| Formula | Symmetry | Theory | Index of refraction for c-polarized light (589 nm) |
|---|---|---|---|
| Na₂CaCdCl₆ | R3 | ML-r2SCAN+U+rVV10 shifted to the HSE06 gap | 1.7 |
| Ba₃CaOs₂O₉ | P-3m1 | ML-r2SCAN shifted to the HSE06 gap | 2.6 |
| In₂PaCl₆ | P4₂/mnm | ML-r2SCAN+rVV10 shifted to the HSE06 gap | 1.9 |
| Rb₂Si₄O₉ | P31m | ML-r2SCAN+rVV10 shifted to the HSE06 gap | 1.6 |
| Cs₂TlCuOF₅ | I4mm | ML-r2SCAN+U shifted to the HSE06 gap | 1.7 |
| CsLiMgS₂ | I-4m2 | ML-r2SCAN shifted to the HSE06 gap | 2.0 |
| FeAsO4 | Pnma | ML-r2SCAN+U shifted to the HSE06 gap | 2.0 |
| SrCa₂Zr₂O₇ | Imm2 | ML-r2SCAN shifted to the HSE06 gap | 2.0 |
| Na3Ca2I3Cl4 | Immm | ML-r2SCAN+rVV10 shifted to the HSE06 gap | 1.8 |
| Au₂LaIO₆ | P3m1 | ML-r2SCAN shifted to the HSE06 gap | 2.2 |
| Ag₅Rh₅Pb₅Br₁₂F₁₈ | P2₁ | ML-r2SCAN shifted to the HSE06 gap | 2.2 |
| CaCrO₄ | I4₁/a | ML-r2SCAN shifted to the HSE06 gap | 2.2 |
| Ta₃AsO₁₀ | P1 | ML-r2SCAN shifted to the HSE06 gap | 2.1 |
| LiYZrON₂ | Cc | ML-r2SCAN+rVV10 shifted to the HSE06 gap | 2.4 |
| HgIn2S4 | Pnma | ML-r2SCAN shifted to the HSE06 gap | 2.9 |
| RbMnNpCl₆ | P-31c | ML-r2SCAN+rVV10 shifted to the HSE06 gap | 1.6 |
| Dy4Bi2TeS2O3F6 | Pmc21 | ML-r2SCAN+rVV10 shifted to the HSE06 gap | 2.5 |
| BaMg(SO₄)₂ | P-3m1 | ML-r2SCAN shifted to the HSE06 gap | 1.6 |
| LiHSeO3 | P-1 | ML-r2SCAN shifted to the HSE06 gap | 1.7 |
| NaEuW2O8 | I-4 | ML-r2SCAN shifted to the HSE06 gap | 2.0 |
| Rb4BiAu3F16 | Cmcm | ML-r2SCAN shifted to the HSE06 gap+SOC | 1.6 |
| Na₂CuCoF₆ | I4/mmm | ML-r2SCAN shifted to the HSE06 gap | 1.6 |
| Bi₂AlS₄Br | C2/m | ML-r2SCAN+rVV10 shifted to the HSE06 gap | 3.0 |
| WBr2Cl2 | C2/m | ML-r2SCAN+U shifted to the HSE06 gap | 2.4 |